Estimated by a model fitted to DFT

With ML-predicted r2SCAN+rVV10, we obtain for orthorhombic IrGe(011) covered by orthorhombic PtSi(011) a W_sep of 3.51 J/m².
With ML-predicted r2SCAN+rVV10, we obtain for monoclinic Co2Al9(001) covered by tetragonal CoSn2(110) a W_sep of 2.16 J/m².